A fitted model's guesses for known or invented materials (not simulated directly)

[ML-r2SCAN+rVV10] C28H16Cu2F8N2O10 (P-1): C11 = 31 GPa
[ML-DFT-r2SCAN] CaYS2 (R-3m): C11 = 141 GPa
[ML-DFT-r2SCAN] Sr3Nb7 (C2/m): C11 = 89 GPa
[ML-DFT-r2SCAN] Mg2AlFeH9 (P-1): C11 = 126 GPa